Properties predicted by machine learning for materials that may not exist

| formula | space group | system | theory | result |
|---|---|---|---|---|
| (11-1) Sb3AsSe6 surface | P2_1/m, #11 | from the bulk band edges | ML-r2SCAN+rVV10 | ionization energy 4.92 eV |
| zirconium rhodium germanide (Zr2RhGe) | C222, #21 | - | ML-r2SCAN | energy of formation -0.82 eV/atom |
| La4ZnTe4PdO5 | P2_1/c, #14 | - | ML-r2SCAN+rVV10 | mean lattice thermal conductivity with one isotope of each element at 300 K by the Boltzmann equation in r2SCAN 1.90 W/(m K) |
| titanium tin oxide (TiSn2O6) | C2/c, #15 | (110) surface plane | an ML model of the study of adsorption in HSE06 (starting from r2SCAN's structures) | adsorption energy of CO by HSE06 -0.38 eV |